Estimated by a model fitted to DFT

rhombohedral Mo₃Te₄(011̄2)/cubic NiAl(110) interface by ML-predicted r2SCAN+rVV10 -> work of separation W_sep 0.9 J/m2
cubic Ti₂C(110)/cubic Mg₂Si(110) interface by ML-predicted r2SCAN+rVV10 (remark: this method failed a lab check: work of separation) -> work of separation W_sep 2.94 J/m2
hexagonal Zr₅Ge₃(101̄0)/cubic BAs(110) interface by ML-predicted r2SCAN+rVV10 (remark: this method failed a lab check: work of separation) -> work of separation W_sep 3.28 J/m2
hexagonal Hf₅Si₃(101̄0)/tetragonal Pt₂Si(112) interface by ML-predicted r2SCAN+rVV10 -> work of separation W_sep 4.1 J/m2
cubic GaP(110)/cubic Ag₂MoO₄(110) interface by ML-predicted r2SCAN+rVV10 -> work of separation W_sep 1.15 J/m2
monoclinic Pt₃Si(111̄)/cubic Au(100) interface by ML-predicted r2SCAN+rVV10 -> work of separation W_sep 2.85 J/m2
tetragonal Na₂HgO₂(001)/cubic SrN₂O₆(100) interface by ML-predicted r2SCAN+rVV10 -> work of separation W_sep 0.28 J/m2
cubic LaZn(110)/trigonal BaSb₂O₆(101̄1) interface by ML-predicted r2SCAN+rVV10 (remark: this method failed a lab check: work of separation) -> work of separation W_sep 2.91 J/m2
cubic V₃Si(110)/tetragonal Ca₄Bi₂O(001) interface by ML-predicted r2SCAN+rVV10 (remark: this method failed a lab check: work of separation) -> work of separation W_sep 1.42 J/m2
Pm-3m FeRh(111) on I4/mmm La2BiO2(101) by ML-predicted r2SCAN+rVV10 -> work of separation W_sep 2.15 J/m2
P-3m1 SiTe2(10-10) on Cmcm YGe(111) by ML-predicted r2SCAN+rVV10 -> work of separation W_sep 1.17 J/m2
tetragonal TaAs(101)/orthorhombic LiC(101) interface by ML-predicted r2SCAN+rVV10 (remark: this method failed a lab check: work of separation) -> work of separation W_sep 0.97 J/m2
I-42d ZnSiAs2(100) on I-4 ZnGa2Se4(001) by ML-predicted r2SCAN+rVV10 -> work of separation W_sep 1.02 J/m2
hexagonal LaCu₂(0001)/monoclinic Ir₄Si₅(101̄) interface by ML-predicted r2SCAN+rVV10 -> work of separation W_sep 2.96 J/m2
shcherbinaite-structured V₂O₅(001) with a CuZn(110) overlayer by ML-predicted r2SCAN+rVV10 (remark: this method failed a lab check: a work of adhesion's change between two substrates) -> work of separation W_sep 1.12 J/m2
I-43d Y2C3(110) on Pnma LaInO3(100) by ML-predicted r2SCAN+rVV10 (remark: this method failed a lab check: work of separation) -> work of separation W_sep 2.95 J/m2